ML estimates for possibly hypothetical materials (not calculations).

At the ML-RPBE level, the (0001) surface plane of Ni6RuGe in #166 shows an adsorption energy of N by RPBE of -0.02 eV. According to ML-r²SCAN, the (001) surface plane of La4Rh3Pd in #25 has an adsorption energy of H by r2SCAN of -0.77 eV.